We used a machine-learned model to estimate what the named method would give for every value below; these are not calculations or measurements. Some random noise has been added.

If you need the work of adhesion (energy per area to part the interface into relaxed surfaces, leaving the impurity where the energy is lower) for an overlayer of Pt(001) on SrF2(111) (fluorite structure) with a sheet density of 7.0e14 Si atoms per cm² at the buried interface (remark: not checked against measurements), ML-predicted r2SCAN gives about 0.36 J/m2.
Question: For Sn occupying one Ge site with the Zr-on-Si substitution as its nearest neighbour in SiGe, ordered as zinc blende (the real alloy is random), what is the neutral-pair binding energy (positive when the pair is more stable than its separate neutral parts) in ML-predicted HSE06? Answer: 0.40 eV.
The ML-predicted HSE06 trapping energy (energy released when the neutral cluster binds one more neutral interstitial) for the complex formed when the vanadium interstitial joins a vacancy whose nearest neighbours include one Be in germanium is 3.3 eV.
As for interstitial Nb at the interface that SiGe(110) forms with Cd (hcp) (remark: an idealized interface), the segregation energy (negative when the best interface site is more stable than a site inside the semiconductor) with ML-predicted r2SCAN comes out at -1.2 eV.
The ML-predicted r2SCAN functional places the best-site segregation energy (interface minus semiconductor interior) for interstitial N at the junction of Hf5Si3 and Si(111) (remark: an idealized interface) at -2.5 eV.
Within ML-predicted r2SCAN, the dopant segregation energy (positive if the dopant prefers the semiconductor interior to every interface site) for the Os (hcp)/Ge(001) interface with the vanadium interstitial (remark: an idealized interface) comes to -3.41 eV.
For an extra B atom between lattice sites held at a vacancy decorated with two Ga on adjacent substitutional sites in Ge (Fd-3m) (remark: all defects neutral), we find the ML-predicted HSE06 interstitial-to-cluster binding energy to be 5.3 eV.
Here the relaxed separation work (lower of the values for leaving the impurity on the film or on the substrate) for an overlayer of Ba(110) on bixbyite-type Sc2O3(110) with 2.25 ML of F at the buried interface (remark: not checked against measurements) is given by ML-predicted r2SCAN as 1.3 J/m².
Result for an extra N atom between lattice sites added to the dopant-decorated vacancy B4V in Si, ML-predicted HSE06 level, trap binding energy (last interstitial only, all species neutral, positive if trapped): 2.5 eV.
Based on ML-predicted r2SCAN, the interfacial dopant segregation energy for the B_Si substitutional defect located at the Si(001)/Hf boundary (remark: an idealized interface) is estimated at -1.1 eV.
Entry for a pair of adjacent defects in bulk 2H-MoS2 comprising Sb at a site normally held by Mo and the Mo vacancy (remark: all defects neutral): ML-predicted HSE06 binding energy = 0.6 eV.
As for the Ta_i defect and substitutional Hf on the In site side by side in InGaZnO4 (P2/m), the pair binding strength (energy by which the neutral pair lies below its separate neutral constituents) with ML-predicted HSE06 comes out at -0.4 eV.
Result for a vacant site bordered by four Al in substitutional positions in germanium after capturing the Pd interstitial, ML-predicted HSE06 level, trapping energy (energy released when the neutral cluster binds one more neutral interstitial): about 3.41 eV.
At the ML-predicted r2SCAN level, the work of adhesion (energy per area to part the interface into relaxed surfaces, leaving the impurity where the energy is lower) for the Au(111)/TiSi2(111) (C49 structure) boundary decorated with S at 13.6 atoms per nm² (remark: not checked against measurements) is 0.4 J/m².
